{"formula": "Ag2ZnO4", "sg": "Fddd", "xc": "ML-HSE06", "predicted electronic band gap [eV]": 1.68}
{"formula": "indium monoarsenide (InAs)", "sg": "P63mc", "case": "Au_{In} center", "xc": "an ML model of the study of a defect (r2SCAN, against HSE06's band edges)", "remark": "further charges may be stable", "defect formation energy at mid-gap under the most favorable growth conditions [eV]": 1.86}
{"formula": "SrLiO3(100) surface", "sg": "Pnma", "case": "from the bulk band edges", "xc": "ML-r2SCAN", "ionisation energy [eV]": 4.89}
{"formula": "Ba2SrMn3S6O24", "sg": "P-1", "xc": "ML-r2SCAN+U", "electron effective mass [m_0]": 4.7}
{"formula": "CaTiF5", "sg": "P21/c", "xc": "ML-r2SCAN+U", "incompressibility [GPa]": 60}
{"formula": "AgTeBr2", "sg": "P-1", "xc": "ML-r2SCAN+rVV10", "κ_L (avg., isotopically pure, 300 K, r2SCAN-BTE) [W m-1 K-1]": 0.50}
{"formula": "largely disordered LuZr on top of ZrO2", "xc": "ML-r2SCAN", "remark": "a learned potential made the glass", "unrelaxed work of adhesion [J m-2]": 5.03}
{"formula": "BaIr4Ga6", "sg": "I-42m", "xc": "ML-r2SCAN", "ω_p [eV]": 2.49}
{"formula": "PtTi9O20", "sg": "I-4", "xc": "ML-HSE06 with spin-orbit coupling where it matters, averaged at 300 K, over all directions", "average hole effective mass (HSE06) [m_0]": 5.8}
{"formula": "film of BeAu on Si(111)", "xc": "ML-r2SCAN with HSE06 band edges", "remark": "this method failed a lab check", "Schottky barrier to the conduction band [eV]": 0.70}
{"formula": "amorphous SiO2/HfO2 with an oxide layer of 50% Tc and 50% Zr", "xc": "ML-r2SCAN", "remark": "a learned potential made the glass; this method failed a lab check; the HfO2 is largely crystalline", "shift in threshold voltage [V]": -0.204}
{"formula": "zinc gallium oxide (ZnGa2O4)", "sg": "R-3", "xc": "ML-r2SCAN", "remark": "without LO-TO splitting", "top zone-centre optical mode [cm-1]": 771}
{"formula": "Ag2ZnTiO4", "sg": "I-4", "xc": "ML-r2SCAN", "m_h [m_0]": 3.6}
{"formula": "HfZr2Pt3Al3", "sg": "Amm2", "xc": "ML-r2SCAN", "shear modulus of elasticity [GPa]": 71}
{"formula": "LaYGeCO7", "sg": "P-1", "xc": "ML-r2SCAN", "high-frequency dielectric constant": 3.51}
{"formula": "Zr3Rh on amorphous HfO2 with 2 O/nm² between them", "xc": "ML-r2SCAN", "remark": "a learned potential made the glass", "unrelaxed work of adhesion [J m-2]": 3.73}
{"formula": "La2Pd4GeAs3", "sg": "P-4m2", "xc": "ML-r2SCAN", "ω_p [eV]": 3.81}
{"formula": "BaMnNiAs2", "sg": "I-4m2", "xc": "ML-r2SCAN", "incompressibility [GPa]": 59}
{"formula": "NiIrSiSn", "sg": "I-4m2", "xc": "ML-r2SCAN", "ω_p [eV]": 5.15}
{"formula": "RbAg3In2", "sg": "Cmcm", "case": "(110) surface", "xc": "ML-RPBE", "RPBE adsorption energy of OH [eV]": -0.42}
{"formula": "La6USe12", "sg": "R-3", "xc": "ML-HSE06", "predicted electronic band gap [eV]": 1.52}
{"formula": "ZrNiIn5", "sg": "P4/mmm", "xc": "ML-r2SCAN", "ΔH_f [eV per atom]": -0.23}
{"formula": "cubic YSb(100)/antifluorite K2Te(110) interface, lattice match 3", "xc": "ML-r2SCAN+rVV10", "remark": "this method failed a lab check", "W_sep [J m-2]": 0.46}
{"formula": "actinium(III) bromide (AcBr3)", "sg": "P63/m", "xc": "ML-r2SCAN+rVV10", "incompressibility [GPa]": 31.1}